Cs4MnAs2Se8 in P-1, (010) surface, from the bulk band edges by ML-r²SCAN+rVV10 -> ionization energy 3.95 eV
monolayer GeS on NiAl(110) by ML-r²SCAN+rVV10 with HSE06 band edges (remark: this method failed a lab check) -> electron barrier 1.15 eV
a-Ga0.26In0.24Te0.5 by ML-r²SCAN+rVV10 (remark: a learned potential made the glass) -> density 5.62 g/cm³
BeO5PTi in C2/c, (1 0 0) slab by ML-DFT (r2SCAN) -> surface energy 0.78 J/m2